{"formula": "Nb2Se (001) [C2/m]/Cu (111) [Fm-3m] interface", "xc": "ML-r2SCAN+rVV10", "remark": "this method failed a lab check", "interface separation energy [J m⁻²]": 1.69}
{"formula": "ZnO (0001)A [P6_3mc]/Sr3V2O8 (0001) [R-3m] interface", "xc": "ML-r2SCAN+rVV10", "remark": "this method failed a lab check", "interface separation energy [J m⁻²]": 1.58}
{"formula": "Ti (10-10) [P6_3/mmc]/Cr3C (001) [Pnma] interface", "xc": "ML-r2SCAN+rVV10", "remark": "this method failed a lab check", "interface separation energy [J m⁻²]": 5.75}
{"formula": "Cu2HgGeS4 (001) [I-42m]/CaTiO3 (010) [Pnma] interface", "xc": "ML-r2SCAN+rVV10", "remark": "this method failed a lab check", "interface separation energy [J m⁻²]": 0.82}